These calculated values have been blurred a little, so none is exact

* diamond cubic Si, one Au atom in place of a host Si atom with Sn at a site normally held by Si as its nearest neighbour: approximate HSE06 binding energy at E_F = the valence band's top 0.92 eV
* m-HfO2, Lu_Hf-Mg_Hf complex: approximate HSE06 (remark: the host may rearrange around Lu_Hf–Mg_Hf(0); the host may rearrange around Mg_Hf(+1)) complex binding energy, Lu_Hf(-1) + Mg_Hf(+1) → Lu_Hf–Mg_Hf(0) 0.84 eV
* bixbyite In2O3 [Ia-3], single N atom replacing O immediately neighbouring one F atom in an interstitial position: approximate HSE06 (remark: N_O–F_i(0) can rearrange into a lower defect; the host may rearrange around N_O–F_i(0); N_O–F_i can rearrange into a lower defect; F_i can rearrange into a lower defect) energy gain upon N_O(+1) + F_i(-1) → N_O–F_i(0) 1.31 eV
* 4H-SiC, F interstitial adjacent to a vanadium dopant on a Si site: approximate HSE06 binding energy Eb for (vanadium(Si)-Fᵢ)⁺ from vanadium(Si)⁰ + Fᵢ⁺ (isolated defects minus complex) 1.16 eV
* CaF2 [Fm-3m], nearest-neighbour configuration of a single Ca vacancy and an extra H atom between lattice sites: approximate HSE06 (remark: the host may rearrange around v_Ca–H_i(+1); the host may rearrange around v_Ca(0)) complex binding energy, v_Ca(0) + H_i(+1) → v_Ca–H_i(+1) 1.34 eV
* wurtzite GaN, Ca_Ga-V_Ga pair: approximate HSE06 (remark: Ca_Ga–v_Ga(+1) can rearrange into a lower defect; the host may rearrange around Ca_Ga–v_Ga(+1); Ca_Ga–v_Ga can rearrange into a lower defect) binding energy of the +1 complex 2.09 eV
* litharge-type SnO, first-neighbour pair formed by a single K atom replacing Sn and interstitial H: approximate HSE06 complex binding energy, K_Sn(-1) + H_i(+1) → K_Sn–H_i(0) 0.74 eV
* alpha-quartz SiO2 [P3221], C_Si-Ga_Si complex: approximate HSE06 fixed-charge binding energy for C_Si(0) + Ga_Si(-1) → C_Si–Ga_Si(-1) 0.21 eV